Learned estimates of DFT results (not first-principles results).

With ML-r²SCAN, we obtain for MgBTeIrS2 in Pca2_1 a width of the widest forbidden frequency range between phonon bands of 141 cm-1. Calculations on Mg2FeZn6 in P-3m1 with ML-r²SCAN yield a resistivity–mean free path product (ρλ) of 17.8 ×10⁻¹⁶ Ω m². Calculations on a TaRu(110)/LaS(100) stack with ML-r2SCAN+rVV10 yield a d_min (film–substrate) of 2.53 Å. Calculations on ZrCo3B2 in P6/mmm with ML-r²SCAN yield a reflectivity at 450 nm of 48.9 %. With ML-r²SCAN, we obtain for Fe2CaS4 in Pnma (at T = 300 K) a polycrystalline lattice thermal conductivity (100 nm grain size) of 1.84 W m⁻¹ K⁻¹. With ML-r2SCAN+rVV10 shifted to the HSE06 gap, we obtain for Cs3AlP2 in P2_1/c a predicted blueshift of the absorption onset from the bandgap of 0.347 eV. With ML-r2SCAN+rVV10, we obtain for ordered Na2GeI4.5Br1.5 in R-3 a hole eff. mass (c direction) of 1.94 m_0. Calculations on TlPaO4 in P2/m with ML-r²SCAN yield a C11 of 231 GPa. Calculations on LiSn2(NO4)3 in R-3 with ML-HSE yield a predicted band gap in the presence of spin-orbit coupling of 5.04 eV. With ML-r²SCAN, we obtain for AcTa2AlSi7Ge in P-62m a C12 of 75 GPa. With ML-r2SCAN+rVV10, we obtain for ZnSiSbAs in I2_12_12_1 (at T = 300 K) a median heat-carrier speed of 2.43 km s⁻¹. Calculations on SrCa2MgF8 in P2/m with ML-r²SCAN yield a predicted volume deformation potential of the band gap a_V of -5.43 eV.